Surrogate-model predictions

F-43m GaAs(110) on Cmc21 ZrGeTe4(010) by ML-r²SCAN+rVV10 -> work of separation per unit area 0.34 J m⁻²
PdTe(101̄0) on Ca₃SnO(110) by ML-r²SCAN+rVV10 (remark: this method failed a lab check: work of separation) -> work of separation per unit area 1.33 J m⁻²